Properties predicted by machine learning for real and hypothetical materials (not simulated directly).

[ML-r²SCAN+rVV10] Rb2Cd2Te2S (C2/m): predicted band-gap energy = 1.9 eV